# Output of a DFT surrogate for materials that may not exist

With ML-r²SCAN with HSE06's shift, we obtain for amorphous Al15Si34Te51 (remark: a learned potential made the glass; this method failed a lab check) a predicted E$_{g}$ (Tauc) of 1.2 eV.
Calculations on amorphous Hf$_{52}$Sb$_{11}$Se$_{37}$ with ML-r²SCAN with HSE06's shift (remark: a learned potential made the glass; this method failed a lab check) yield a predicted E$_{g}$ (Tauc) of 2.3 eV.
Calculations on amorphous 68.1Nb$_{2}$O$_{5}$·31.9ZrO$_{2}$ with ML-r²SCAN with HSE06's shift (remark: a learned potential made the glass; this method failed a lab check) yield a predicted E$_{g}$ (Tauc) of 4.2 eV.
Calculations on amorphous 42.9SnO$_{2}$-19In$_{2}$O$_{3}$-23.8WO$_{3}$-14.3ZnO (mol%) with ML-r²SCAN with HSE06's shift (remark: a learned potential made the glass; this method failed a lab check) yield a predicted E$_{g}$ (Tauc) of 3.3 eV.
With ML-r²SCAN with HSE06's shift, we obtain for amorphous Si$_{0.6}$Ca$_{0.17}$B$_{0.16}$Al$_{0.07}$O$_{0.753}$N$_{0.641}$ (remark: a learned potential made the glass; this method failed a lab check) a predicted E$_{g}$ (Tauc) of 5.1 eV.
Calculations on amorphous 67.5SiO$_{2}$-19.2B$_{2}$O$_{3}$-13.2P$_{2}$O$_{5}$ (mol%) with ML-r²SCAN with HSE06's shift (remark: a learned potential made the glass; this method failed a lab check) yield a predicted E$_{g}$ (Tauc) of 7.9 eV.
With ML-r²SCAN with HSE06's shift, we obtain for amorphous Ta$_{0.6}$Al$_{0.4}$O$_{0.591}$N$_{1.006}$ (remark: a learned potential made the glass; this method failed a lab check) a predicted E$_{g}$ (Tauc) of 3.2 eV.
With ML-r²SCAN with HSE06's shift, we obtain for amorphous 37Ta$_{2}$O$_{5}$-63ZnO (mol%) (remark: a learned potential made the glass; this method failed a lab check) a predicted E$_{g}$ (Tauc) of 4.7 eV.
Calculations on amorphous 80GeO$_{2}$·20TiO$_{2}$ with ML-r²SCAN with HSE06's shift (remark: a learned potential made the glass; this method failed a lab check) yield a predicted E$_{g}$ (Tauc) of 4.9 eV.
Calculations on amorphous 66SiO$_{2}$-27.7SnO$_{2}$-6.4Li$_{2}$O (mol%) with ML-r²SCAN with HSE06's shift (remark: a learned potential made the glass; this method failed a lab check) yield a predicted E$_{g}$ (Tauc) of 4.3 eV.
Calculations on amorphous Ge$_{12}$Sb$_{43}$Te$_{19}$S$_{26}$ with ML-r²SCAN with HSE06's shift (remark: a learned potential made the glass; this method failed a lab check) yield a predicted E$_{g}$ (Tauc) of 0.6 eV.
With ML-r²SCAN with HSE06's shift, we obtain for amorphous 51.3Al$_{2}$O$_{3}$-25.7B$_{2}$O$_{3}$-23SiO$_{2}$ (mol%) (remark: a learned potential made the glass; this method failed a lab check) a predicted E$_{g}$ (Tauc) of 6.4 eV.
Calculations on amorphous Fe69Al31 oxynitride with 42% N with ML-r²SCAN with HSE06's shift (remark: a learned potential made the glass; this method failed a lab check) yield a predicted E$_{g}$ (Tauc) of 3.2 eV.
With ML-r²SCAN with HSE06's shift, we obtain for amorphous Al63Hf23Si14 oxynitride with 50% N (remark: a learned potential made the glass; this method failed a lab check) a predicted E$_{g}$ (Tauc) of 4.1 eV.
Calculations on amorphous Ge$_{25}$P$_{14}$Se$_{61}$ with ML-r²SCAN with HSE06's shift (remark: a learned potential made the glass; this method failed a lab check) yield a predicted E$_{g}$ (Tauc) of 1.5 eV.
With ML-r²SCAN with HSE06's shift, we obtain for amorphous 80.2Al$_{2}$O$_{3}$·19.8GeO$_{2}$ (remark: a learned potential made the glass; this method failed a lab check) a predicted E$_{g}$ (Tauc) of 5.0 eV.